Surrogate-model predictions

compound & space group & case & theory & remark & result \\
\hline
θ-aluminium oxide & - & iron diffusing interstitially, q=+2 & estimated DFT-r2SCAN & - & migration barrier 0.57 eV \\
zincblende carborundum & - & (Bi_{C} + Ge_{Si}) complex & estimated DFT-HSE06 & shallow levels aren't counted & (+/0) level relative to the valence band maximum 2.13 eV \\
monoclinic HfO2 & P21/c & Se on O's site next to Sn on Hf's site & estimated DFT-HSE06 & shallow levels aren't counted & (4+/2+) level relative to the valence band maximum 1.21 eV \\
zincblende SiGe & F-43m & (V_{Ge} + N_{i}) complex, ordered alloy structure & estimated DFT-HSE06 & - & binding energy E_b (neutral defects, positive if bound) 2.61 eV \\
tetragonal germanium oxide & - & (Sr_{Ge} + Co_{i}) complex & ML-DFT-HSE06 & - & binding energy E_b (Sr_{Ge}[2−] + Co_{i}[2+] ⇌ (Sr_{Ge}-Co_{i})[0], positive if bound) 2.05 eV \\
elemental silicon (Si) & - & (Cu_{Si} + Ga_{Si}) complex & surrogate DFT-HSE06 & shallow levels aren't counted & (+/0) level relative to the valence band maximum 0.06 eV \\
ordered crystalline indium gallium zinc oxide & - & calcium diffusing interstitially, q=+2 & surrogate DFT-HSE06 & - & migration barrier 1.13 eV \\
monoclinic gallia & - & (Ca_{Ga} + P_{Ga}) complex & ML-estimated DFT-HSE06 & shallow levels aren't counted & (+/−) level's depth below the conduction band minimum 0.14 eV \\